Estimates for ideal, clean interfaces

TiSi2(111) (Fddd) covered by Pa(101) by surrogate r2SCAN+rVV10 => work of separation 3.65 J/m²
Ca3PN(100) covered by AuSn(10-11) by surrogate r2SCAN+rVV10 (remark: this method failed a lab check: work of separation) => work of separation 1.48 J/m²
P63/mmc WS2(0001) on I-42d AgInSe2(103) by surrogate r2SCAN+rVV10 => work of separation 0.24 J/m²
ZrCl2(0001) covered by MgMoN2(0001) by surrogate r2SCAN+rVV10 => work of separation 0.51 J/m²
Bi(0001) on In2O3(0001) (corundum structure) by surrogate r2SCAN+rVV10 (remark: this method failed a lab check: a work of adhesion's change between two substrates) => work of separation 0.57 J/m²
Ba5Sb4(100) covered by CrB(010) by surrogate r2SCAN+rVV10 (remark: this method failed a lab check: work of separation) => work of separation 2.18 J/m²
Pm-3n V3Sb(111) on P63/mmc Tb(0001) by surrogate r2SCAN+rVV10 => work of separation 3.36 J/m²
ZnO(0001)B covered by Er2O2Se(0001) by surrogate r2SCAN+rVV10 => work of separation 1.61 J/m²
Sr2Nb2O7(010) covered by InGaAs2(001) [zincblende (100)] by surrogate r2SCAN+rVV10 => work of separation 0.62 J/m²
CaO(100) covered by V6Si5(010) by surrogate r2SCAN+rVV10 (remark: this method failed a lab check: work of separation) => work of separation 0.98 J/m²
Pt(111) covered by Be(10-11) by surrogate r2SCAN+rVV10 => work of separation 5.08 J/m²
LaZn(110) covered by HfRu(100) by surrogate r2SCAN+rVV10 => work of separation 3.88 J/m²